# Surrogate-model predictions (not calculations)

With ML-r2SCAN with HSE06 band edges, we obtain for a nickel-on-calcium substitution (Ni_{Ca}) in hexagonal Ca2PtO4 (P-62m, no. 189) (in the growth that favours it most) (remark: further charges may be stable) a formation energy with the Fermi level at midgap of 1.23 eV. With ML-r2SCAN with HSE06 band edges, we obtain for a nitrogen-on-sulfur substitution (N_{S}) in monoclinic silicon(IV) sulfide (P21/c, no. 14) (in the growth that favours it most) (remark: further charges may be stable) a formation energy with the Fermi level at midgap of 1.73 eV. With ML-r2SCAN with HSE06 band edges, we obtain for a carbon-on-arsenic substitution (C_{As}) in cubic ordered Ga0.25Al0.75As (P-43m, no. 215) (in the growth that favours it most) (remark: further charges may be stable) a formation energy with the Fermi level at midgap of 1.16 eV. Calculations on interstitial H in Cd3ZnTe4 (I-42m) (in the growth that favours it most) with ML-r2SCAN+rVV10 with HSE06 band edges (remark: further charges may be stable) yield a formation energy with the Fermi level at midgap of 2.01 eV.